# Predictions of a model fitted to DFT for known or invented materials (not first-principles results)

## ZnSeF6 in Pnma
ML-HSE06 results
birefringence: 0.033

## monoclinic Ga2Si2O7 in Cc
ML-r²SCAN and HSE06 results
birefringence: 0.028

## tetragonal HfMoO4 in I41md
ML-r²SCAN+U and HSE06 results
birefringence: 0.086

## rhombohedral Be4CaO5 in R-3m
ML-PBE0, of the electrons alone, at long wavelengths results
birefringence: 0.023